Output of a DFT surrogate for real and hypothetical materials (not simulated directly).

Calculations on KGaBr₄ (No. 2) with ML-HSE06 yield a high-frequency dielectric constant of 2.91.
Calculations on TlCdCl₃ (No. 62) with ML-HSE06 yield a high-frequency dielectric constant of 3.83.
With ML-r²SCAN+U and PBEsol+U, we obtain for Ni₁₇Bi₄O₃₈ (No. 66) a high-frequency dielectric constant of 12.3.
With ML-HSE06, we obtain for MgCrO₄ (No. 62) a high-frequency dielectric constant of 3.35.
Calculations on 12H-Al₅SiO₂N₅ (No. 186) with ML-r2SCAN yield a high-frequency dielectric constant of 3.82.
With ML-r²SCAN+U and HSE06, we obtain for MgP₅O₁₀ (No. 1) a high-frequency dielectric constant of 2.68.
With ML-r²SCAN+U and HSE06, we obtain for MnInGaF₆ (No. 149) a high-frequency dielectric constant of 2.41.
Calculations on MnCrTeO₆ (No. 163) with ML-r²SCAN and HSE06 yield a high-frequency dielectric constant of 5.42.